Estimated by a model fitted to DFT

At the ML-predicted HSE level, Hf on Al's site next to In on Al's site in wurtzite AlN (P63mc) (remark: shallow levels aren't counted) shows an acceptor level (0/-1) above Ev of 5.14 eV.